Neural-network predictions for materials that may not exist (not simulated directly).

PtCoC2 [P4/nmm]; ML-r2SCAN, quasi-harmonic to first order; average linear CTE at 300 K (r2SCAN) 7.0 ppm/°C
melt-quenched amorphous H0.41B0.27N0.26C0.06 (mass density 1.997 g cm⁻³); ML-r2SCAN+rVV10 (remark: a learned potential made the glass); formation energy relative to the pure elements -0.48 eV atom⁻¹
Si0.46875Ge0.53125/Si0.1875Ge0.8125 on Si0.25Ge0.75(110); ML-HSE06 + SOC (remark: this method failed a lab check); conduction band lineup (Si0.1875Ge0.8125 measured from Si0.46875Ge0.53125) 0.13 eV
Al8Si4Te3S [I-42d], T = 300 K; ML-r2SCAN+rVV10; lattice contribution to thermal conductivity in the isotopically pure limit 13.6 W m⁻¹ K⁻¹
TiP2Se6 [R3]; ML-r2SCAN+U (remark: without LO-TO splitting); highest Γ-point phonon frequency 500 cm^-1
HfGeH [Cmcm]; ML-r2SCAN meta-GGA; estimated energy band gap 0.00 eV
FePt2AlO6 (iron platinum aluminum oxide) [R3]; ML-r2SCAN+U and HSE06; electronic part of the relative permittivity (εel) 7.90
crystalline Mo3TiN4 on amorphous ZrO2; ML-r2SCAN meta-GGA (remark: a learned potential made the glass); unrelaxed W_sep 2.19 J/m^2